Ba2LaO3 (space group Immm) | ML-r2SCAN+rVV10 | ρ$_{0λ}$ along the best axis 18.9 ×10⁻¹⁶ Ω m²
Ca$_3$Ni$_7$Ba$_2$ (space group R$\bar{3}$m, rhombohedral) | ML-r²SCAN | ρ$_{0λ}$ along the best axis 22.7 ×10⁻¹⁶ Ω m²
LaSc$_5$Au$_4$ (space group P4/mmm, tetragonal) | ML-r²SCAN | ρ$_{0λ}$ along the best axis 10.0 ×10⁻¹⁶ Ω m²
Ga$_3$Sn (space group Pmmm, orthorhombic) | ML-r²SCAN | ρ$_{0λ}$ along the best axis 6.45 ×10⁻¹⁶ Ω m²
Y$_4$CuGa$_3$ (space group Imm2, orthorhombic) | ML-r²SCAN | ρ$_{0λ}$ along the best axis 16.1 ×10⁻¹⁶ Ω m²
Rb9Mn2Co5Au16 (space group Pmmm) | ML-r²SCAN | ρ$_{0λ}$ along the best axis 33.3 ×10⁻¹⁶ Ω m²
Sc4Au5Zr (space group P4/mmm) | ML-r²SCAN | ρ$_{0λ}$ along the best axis 9.4 ×10⁻¹⁶ Ω m²
Ca$_5$Au$_2$Ge (space group I4/mcm, tetragonal) | ML-r²SCAN | ρ$_{0λ}$ along the best axis 30.4 ×10⁻¹⁶ Ω m²
Mg14Ti5Cr6GaFe2 (space group Cmmm) | ML-r²SCAN | ρ$_{0λ}$ along the best axis 21.7 ×10⁻¹⁶ Ω m²
Ba$_2$CaScPt (space group P4/mbm, tetragonal) | ML-r²SCAN | ρ$_{0λ}$ along the best axis 27.4 ×10⁻¹⁶ Ω m²
Bi$_7$SiSe$_5$ (space group Cmcm, orthorhombic) | ML-r²SCAN | ρ$_{0λ}$ along the best axis 28.5 ×10⁻¹⁶ Ω m²
Cu$_2$AgBi$_5$Pd (space group F222, orthorhombic) | ML-r²SCAN | ρ$_{0λ}$ along the best axis 14.6 ×10⁻¹⁶ Ω m²